A machine-learned model estimated all of the following values to approximate the stated functional; they are not calculations or measurements. Some random noise has been added.

According to ML-estimated HSE, the binding energy Eb (neutral defects, isolated defects minus complex) for the Ni-O pair (Ni_i–O_i) in diamond cubic elemental silicon equals about 0.7 eV.
The ML-estimated r²SCAN prediction for the interface segregation energy (lowest-energy interface site minus semiconductor bulk site) of a single chlorine interstitial at the interface of Si (110) with an overlayer of AuSn (remark: an idealized interface) is -4.65 eV.
According to ML-estimated HSE, the binding energy (positive if they attract) (between neutral defects) for Hf on Ge's site next to interstitial N in diamond-cubic Ge (Fd-3m) equals 1.9 eV.
The short answer is that the ML-estimated r2SCAN+rVV10 impurity-modified work of separation for the Rh (111)-on-baddeleyite-structured ZrO2 (-111) interface carrying 11.3 atoms/nm² of chromium (remark: this method failed a lab check: a work of adhesion's change between two substrates) is 2.4 J/m2.
For an interstitial zirconium atom complexed with strontium at the silicon position in zinc-blende Si0.5Ge0.5 (No. 216, alloy with ordered site occupancy), the ML-estimated HSE binding energy (positive if they attract) (between neutral defects) is about 2.6 eV.
For reference, the ML-estimated r2SCAN+rVV10 film-substrate work of separation (including relaxation, with the impurity remaining on the surface where it is more stable) for the interface between TiN (001) and YTaO4 (010) containing an amount of chromium equivalent to 0.39 ML (remark: this method failed a lab check: a work of adhesion's change between two substrates) is 1.6 J/m2.
Next is an interstitial platinum atom attached to the BV complex in Si-I, where ML-estimated HSE puts the attachment energy (one extra neutral interstitial joining a neutral cluster, positive if bound) at about 5.4 eV.
The value we adopt for the ML-estimated r²SCAN solute segregation energy (energy with the dopant at its preferred interface site less that with it in the semiconductor) of an interface between Gd3Si5 and Ge (111) containing the Te_Ge substitutional defect (remark: an idealized interface) is -2.2 eV.
Estimated complex binding energy for neutral pair from neutral constituents (positive if bound) for an O–Cd defect pair (Oᵢ–Cd(Si)) in zircon-type ZrSiO₄ (ML-estimated HSE): 2.15 eV.
ML-estimated r²SCAN puts the relaxed interfacial work of separation for the Pd (111)/NbN (001) interface after the addition of 1/4 ML of nitrogen (remark: not checked against measurements) at about 2.0 J/m2.
For a pair made of interstitial Co and Se on the As site in cubic BAs (F-43m, no. 216), ML-estimated HSE gives the complex binding energy (positive if bound) for neutral pair from neutral constituents as 0.7 eV.
Applied to interstitial sulfur placed at the Zn-on-Si (110) interface (remark: an idealized interface), ML-estimated r²SCAN gives the segregation energy (final minus initial energy as the dopant leaves the semiconductor interior for the best interface site) as -3.90 eV.
System: the Nb (110)-on-N-terminated Ta2N (-12-11) interface carrying chlorine at 11.8 atoms per nm² (remark: this method has passed no lab check, and failed one on pairs that react); functional: ML-estimated r2SCAN+rVV10; work of adhesion (energy per area to part the interface into relaxed surfaces, leaving the impurity where the energy is lower): 1.5 J/m2.
